* MnTa2O6 (manganese tantalate) (space group Pmn21): ML-r²SCAN electronic permittivity 5.3
* Pu2HfIn3Sb3Se9 (space group P1): ML-HSE06 electronic permittivity 12
* Y2MoO5(O2) (space group P21/c): ML-r²SCAN electronic permittivity by r2SCAN 4.0
* SrHfPb2O7 (space group C2): ML-HSE06 electronic permittivity 4.4